According to ML-r²SCAN, the (100) facet of Bi2Ga2Sc2O9 (#55) has a filled surface states above valence top of 0.505 eV.
At the ML-r²SCAN level, the (001) facet of Rb7Cu8TeO8 (#139) shows a filled surface states above valence top of 0.156 eV.
According to ML-r²SCAN, the (100) surface of Ca2SiO4 (Pnma) has a filled surface states above valence top of 0.238 eV.
According to ML-r2SCAN+U, the (110) facet of ZrNO4 (#12) has a filled surface states above valence top of 0.232 eV.
According to ML-r²SCAN, the (011) facet of GeSn7O16 (#71) has a filled surface states above valence top of 0.463 eV.
At the ML-r2SCAN+U level, the (100) surface of LaYMo2O8 (I-4) shows a filled surface states above valence top of 0.376 eV.
At the ML-r2SCAN+U level, the (31-1) surface of Sr2Mn2HfO8 (C2/m) shows a filled surface states above valence top of 0.412 eV.
According to ML-r²SCAN, the (10-14) facet of Sr6Y2Mo3O18 (#166) has a filled surface states above valence top of 0.67 eV.
At the ML-r²SCAN level, the (111) facet of Ba2ZrSnO6 (#225) shows a filled surface states above valence top of 0.260 eV.
According to ML-r²SCAN, the (100) facet of CdZrF6 (#225) has a filled surface states above valence top of 0.481 eV.
At the ML-r²SCAN level, the (010) surface of La2Ti2GeO9 (C2/m) shows a filled surface states above valence top of 0.484 eV.
According to ML-r²SCAN, the (110) facet of Hf3Zr2O10 (#12) has a filled surface states above valence top of 0.290 eV.
At the ML-r²SCAN level, the (110) facet of Al2CS (#122) shows a filled surface states above valence top of 0.56 eV.
According to ML-r²SCAN, the (001) facet of Zn2SiO4 (#74) has a filled surface states above valence top of 0.286 eV.
According to ML-r²SCAN, the (130) facet of CaYCuS3 (#63) has a filled surface states above valence top of 0.312 eV.
At the ML-r²SCAN level, the (010) facet of CdAs2 (#33) shows a filled surface states above valence top of 0.223 eV.